These calculated values have been blurred a little, so none is exact

Calculations on the interstitial Pt atom, q = +2 in rhombohedral LaAlO3 with approximate HSE06 yield a migration barrier (in all three dimensions) of 4.17 eV.
With approximate r2SCAN, we obtain for the Ag_Ta–V_Ta complex in TaC (rock-salt) (remark: The lowest form has the vacancy as far from the guest as the definition allows, so they may repel, and be kept together only by the definition) a kinetic barrier to long-range diffusion (in all three dimensions) of 4.56 eV.
Calculations on Al(Mg) diffusing via V(Mg) [-1] in MgO in Fm-3m (rock-salt) with approximate r2SCAN yield a kinetic barrier to long-range diffusion (in all three dimensions) of 2.75 eV.
Calculations on tellurium migration by the vacancy mechanism in AlAs in F-43m (zinc-blende, on As's site, paired with a vacancy of As, charge 0) with approximate r2SCAN yield a migration barrier (in all three dimensions) of 2.72 eV.
Calculations on Cu interstitial carrying total charge 0 in Si2N2O in Cmc21 (orthorhombic, unpaired electrons: 1) with approximate r2SCAN yield a migration barrier (along [0 0 1]) of 0.54 eV.
With approximate r2SCAN, we obtain for diffusing Ca interstitials, q = +2 in InGaAs2 in P-4m2 (ordered zinc-blende) an energy barrier for diffusion (excluding formation) (within the (0 0 1) plane) of 1.71 eV.
With approximate r2SCAN, we obtain for Ar on interstitial sites [0] in HfO2 (monoclinic) an energy barrier for diffusion (excluding formation) (within the (1 0 0) plane) of 2.49 eV.
With approximate r2SCAN, we obtain for interstitial Br with charge +1 in Hf0.5Zr0.5O2 in hafnia's polar orthorhombic form, with Hf and Zr in alternate (001) planes a rate-limiting migration barrier (along [0 0 1]) of 0.5 eV.
Calculations on interstitial Ta diffusion in ZnS in F-43m (zinc-blende, charge +2, unpaired electrons: 3) with approximate r2SCAN (remark: If the spin changes on the way, to 1 unpaired electrons, the barrier in r2SCAN could be as low as 1.21 eV; If the spin changes on the way, to 1 unpaired electrons, the barrier in HSE06 could be as low as 1.48 eV) yield a kinetic barrier to long-range diffusion (in all three dimensions) of 1.47 eV.
Calculations on W interstitial, q = 0 in SiC in P63mc (4H) with approximate r2SCAN yield a migration barrier (within the (0 0 1) plane) of 3.15 eV.
With approximate r2SCAN, we obtain for In migration by the vacancy mechanism in Ta in Im-3m (bcc, on Ta's site, paired with a vacancy of Ta) a migration barrier (in all three dimensions) of 1.16 eV.
With approximate HSE06, we obtain for As interstitial [-1] in BeO in P63mc (wurtzite) a long-range migration barrier (in all three dimensions) of 0.69 eV.
With approximate r2SCAN, we obtain for S atom at an interstitial site in the +2 charge state in bixbyite Sc2O3 a kinetic barrier to long-range diffusion (in all three dimensions) of 1.71 eV.
With approximate r2SCAN, we obtain for W migration by the vacancy mechanism in Nb in Im-3m (bcc, on Nb's site, paired with a vacancy of Nb) a migration enthalpy (in all three dimensions) of 1.5 eV.
With approximate r2SCAN, we obtain for the Se_P-V_P pair, q = +2 in InP in F-43m (zinc-blende) (remark: The guest and the vacancy have formal charges of one sign, so they may repel, and be kept together only by the definition) a migration barrier (in all three dimensions) of 2.55 eV.
Calculations on the P interstitial, q = +5 in Al2O3 in C2/m (θ-phase) with approximate r2SCAN (remark: r2SCAN's barrier changed by +0.41 eV from the smaller supercell to the larger, so it may not be converged in the cell's size; In r2SCAN a form with the displaced host atom further from the guest, or the host further rearranged, lies up to 0.6 eV below the lowest compact form) yield a migration enthalpy (along [0 1 0]) of 2.88 eV.
Calculations on the interstitial Be atom, q = +2 in C (diamond-cubic) with approximate r2SCAN yield a migration barrier (in all three dimensions) of 0.94 eV.
Calculations on Si(i) in charge state +4 in LiTaO3 (rhombohedral) with approximate HSE06 yield a kinetic barrier to long-range diffusion (in all three dimensions) of 2.67 eV.
Calculations on Ge(i) with charge 0 in HfSiO4 (zircon-type) with approximate r2SCAN (remark: The lowest form's or the saddle's largest moves, in the smaller cell and then in HSE06, add up to over 0.8 Å, so HSE06's value is less sure) yield an activation energy for migration (along [0 0 1]) of 0.15 eV.
With approximate r2SCAN, we obtain for Fe migration by the interstitial mechanism in ZnTe in F-43m (zinc-blende, charge +1, unpaired electrons: 3) (remark: The search reached its limit of time before it had tried every likely hop, so a lower path is likelier than usual) a diffusion barrier (in all three dimensions) of 0.02 eV.
With approximate r2SCAN, we obtain for Ta on interstitial sites [+1] in zinc-blende BAs a hopping barrier for long-range diffusion (in all three dimensions) of 3.11 eV.
Calculations on Si hopping via vacancies in CaF2 in Fm-3m (fluorite-type, on Ca's site, paired with a vacancy of Ca, charge 0) with approximate HSE06 yield a hopping barrier for long-range diffusion (in all three dimensions) of 1.57 eV.
Calculations on Zr in interstitial configuration with charge +2 in GeO2 (α-quartz) with approximate r2SCAN (remark: At the highest saddle the closed shell isn't the lowest electronic state) yield a migration barrier (along [0 0 1]) of 1.74 eV.
With approximate r2SCAN, we obtain for Ga_Ti–V_Ti pair [-5] in TiO2 (rutile) (remark: The guest and the vacancy have formal charges of one sign, so they may repel, and be kept together only by the definition) a migration barrier (within the (0 0 1) plane) of 1.76 eV.
With approximate HSE06, we obtain for Mg migration by the interstitial mechanism in SiO2 in P3221 (α-quartz, charge +2) a diffusion barrier (along [0 0 1]) of 0.25 eV.
With approximate r2SCAN, we obtain for the interstitial Br atom, q = -1 in In2O3 in Ia-3 (bixbyite) (remark: In r2SCAN a form with the displaced host atom further from the guest, or the host further rearranged, lies up to 0.3 eV below the lowest compact form) a diffusion barrier (in all three dimensions) of 1.88 eV.
Calculations on vacancy-assisted As on N sites (with V_N), q = +1 in BN in P63/mmc (hexagonal) with approximate r2SCAN yield a migration barrier (within the (0 0 1) plane) of 5.15 eV.
With approximate r2SCAN, we obtain for the 0 state of diffusing Ni interstitials in Si in Fd-3m (diamond-cubic) a migration barrier (in all three dimensions) of 0.49 eV.
With approximate r2SCAN, we obtain for the Au_W–V_W complex in W (bcc) a migration barrier (in all three dimensions) of 2.09 eV.
Calculations on the interstitial C atom in fcc Ni with approximate r2SCAN yield a long-range migration barrier (in all three dimensions) of 1.04 eV.
With approximate r2SCAN, we obtain for Si_Al–V_Al pair in the -2 charge state in AlN in P63mc (wurtzite) an energy barrier for diffusion (excluding formation) (within the (0 0 1) plane) of 3.31 eV.